Machine-learning estimates for real and hypothetical materials (not calculations)

With ML-r²SCAN+rVV10, we obtain for rhombohedral CaFeRe3Ni (R3m, no. 160) a compression modulus of 197 GPa.

Calculations on LaGa3O6 (Pbca) with ML-DFT (r2SCAN) yield a compression modulus of 133 GPa.

With ML-r²SCAN+rVV10, we obtain for La5Mg10Te12CSe2 (Imm2) a compression modulus of 48.0 GPa.

With ML-DFT (r2SCAN), we obtain for hexagonal Ba2ScW2N6 (P63/mmc, no. 194) a compression modulus of 124 GPa.